Estimates, from a fitted model

For each compound: ML-estimated C44 [GPa]; ML-estimated volume per atom [Å³ per atom]; ML-estimated bulk modulus [GPa]; ML-estimated heat conductivity [W/(m K)]
B4CBr6O: 3.47 25.8 10.1 2.55
Ir0.8Rh0.2: 241 14.01 331 127
potassium calcium fluoride: 20.5 16.75 50 4.44
ZrTiGa6O13: 80 11.09 165 2.83
CaZnGe: 40.9 21.5 57 3.16
TbMnCu2: 40.6 16.99 81 20.1
MgCa2: 16.5 35.4 24.3 66
Mo3Sb4.42Te2.58: 70 23.0 101 3.17
FeNd2O4: 53 13.48 135 2.72
Rh3Au: 129 14.50 232 87
Rb2NaBiCl6: 9.5 30.5 19.5 0.51
YbRh3: 87 15.82 181 33.4
Pm-3n Nb2.76Mo0.24Sn: 62 18.25 169 7.7
Ba3Ti4W6O29: 39.5 14.29 74 1.75
As0.98Sb0.02: 33.1 22.2 40.2 8.3
fluorine: 1.66 15.15 4.01 2.33
CrPt0.06Ge1.94: 63 14.73 107 5.1
Ca3Gd2O6: 61 14.69 111 2.21
Cs2CuBiBr6: 9.2 35.2 22.0 0.310
CsRbBr2: 5.3 40.7 14.5 0.93
K2CuO2: 14.7 18.23 43.9 2.49
MnIRh11 (No. 139): 123 14.85 207 32.6
Ag0.9Ge0.1: 36.4 17.02 97 63
Y4Sn3: 33.8 28.0 63 1.52